Machine-learning estimates, not calculations

crystal	functional	remark	work of separation W_sep [J/m²]
TaIrTe4(001) on top of Bi2GeTe4(0001)	ML-estimated r2SCAN+rVV10	this method failed a lab check: work of separation	0.26
CuAu(001) on top of BeO(11-20)	ML-estimated r2SCAN+rVV10	this method failed a lab check: work of separation	1.02
β-Co(111) on top of Ba2ZnAs2(010)	ML-estimated r2SCAN+rVV10	this method failed a lab check: work of separation	1.29
Nb4O5(100) on top of ZrIr3(100)	ML-estimated r2SCAN+rVV10	-	4.53